Values estimated by a neural network for materials that may not exist (not simulated directly).

At the ML-DFT (r2SCAN) level, Co<sub>20</sub>PuTh<sub>3</sub> (I-43m) shows a spin polarization P at the Fermi energy of -62 %.